Estimated by a model fitted to DFT

Crystal; Symmetry; Case; Theory; Remark; Result
ZnTe; #216; Si-P pair (Si_Zn–P_Zn); ML-estimated HSE; shallow levels aren't counted; transition level below conduction band (+1/-1) 0.73 eV
3C-SiC; -; complex of vanadium in an interstitial position and a Ti substitutional on C; estimated HSE; shallow levels aren't counted; transition level below conduction band (+2/+1) 0.91 eV
diamond cubic Si; -; Fe-C pair (Fe_i–C_i); surrogate HSE; shallow levels aren't counted; transition level below conduction band (0/-1) 0.1 eV
m-HfO2; -; K-C pair (K_i–C_Hf); ML-predicted HSE; shallow levels aren't counted; transition level below conduction band (+3/+2) 5.44 eV
MgO; #225; vacancy-Cl pair (V_O–Cl_O); estimated HSE; shallow levels aren't counted; transition level below conduction band (+1/0) 0.14 eV
sapphire (Al2O3); -; Co-Mg pair (Co_i–Mg_Al); ML-HSE; shallow levels aren't counted; transition level below conduction band (+2/+1) 6.64 eV
cubic In2O3; -; Se-Mg pair (Se_O–Mg_In); ML-HSE; shallow levels aren't counted; transition level below conduction band (+5/+3) 1.51 eV
rutile SnO2; -; complex of vanadium in an interstitial position and a Sn vacancy; ML-HSE; shallow levels aren't counted; transition level below conduction band (+1/0) 1.16 eV